Calculated results with some random noise added

[approximate HSE06] wurtzite GaN (P63mc), Mn_Ga-Si_Ga complex: ε(+1/0) referenced to the valence band edge = 1.14 eV